Estimated by a model fitted to DFT

1. 4H-SiC in P6_3mc, potassium on the silicon site complexed with aluminum on the carbon site (K_Si–Al_C): ML-estimated HSE06 association energy for Fermi level at the valence band maximum (positive = bound) 2.78 eV
2. o-HfO2 in Pca2_1, cobalt in an interstitial position complexed with hafnium on the oxygen site (Co_i–Hf_O): estimated HSE06 association energy for (Hf_O-Co_i)^{•••} from Hf_O^{••} + Co_i^{•} (positive = bound) 0.74 eV